Surrogate-model predictions

ML-predicted HSE06 gives Hf substituting for Zr beside an As_O substitution in m-ZrO2 (remark: shallow levels aren't counted) a charge transition level (+2/+1) below the conduction band minimum of 2.93 eV.

ML-predicted HSE06 gives a complex of substitutional germanium on the gallium sublattice and interstitial lithium in alpha-GaN (remark: shallow levels aren't counted) a +2/0 thermodynamic level below the CBM of 0.01 eV.

estimated HSE06 gives Li substituting for Al directly beside P at a site normally held by O in α-Al2O3 (remark: shallow levels aren't counted) a CBM-referenced depth of ε(-2/-3) of 3.24 eV.

surrogate HSE06 gives the Ag_B-In_B pair in cubic BN (remark: shallow levels aren't counted) a distance of the 0/-1 level below the conduction band of 4.05 eV.

ML-HSE06 gives a pair made of vanadium in an interstitial position and a niobium dopant on a hafnium site in monoclinic HfO2 (remark: shallow levels aren't counted) an Ec − ε(0/1-) of 1.16 eV.

ML-HSE06 gives an Al_Si substitution paired with Au on the Si site in diamond cubic Si [Fd-3m] (remark: shallow levels aren't counted) a transition level below conduction band (0/-1) of 0.53 eV.

ML-estimated HSE06 gives a complex of selenium at a nitrogen site and a vacancy on the silicon site in β-Si3N4 (remark: shallow levels aren't counted) a -2/-3 thermodynamic level below the CBM of 2.62 eV.

ML-predicted HSE06 predicts that Nb on Mo's site next to interstitial Fe in 2H-MoS2 [P63/mmc] (remark: shallow levels aren't counted) has a +1/0 thermodynamic level below the CBM of 0.6 eV.

ML-estimated HSE06 predicts that a tellurium atom occupying a silicon site beside chromium replacing a silicon atom in 4H-SiC (remark: shallow levels aren't counted) has a CBM-referenced depth of ε(+1/0) of 0.84 eV.

ML-HSE06 predicts that W substituting for Ge as a nearest neighbour of a single Sn atom replacing Ge in rutile GeO2 (remark: shallow levels aren't counted) has a charge transition level (+1/0) below the conduction band minimum of 0.41 eV.

ML-predicted HSE06 gives a nearest-neighbor pair of a Fe_i interstitial and P substituting for Mg in MgO [Fm-3m] (remark: shallow levels aren't counted) a +5/+4 level below the conduction band minimum of 4.72 eV.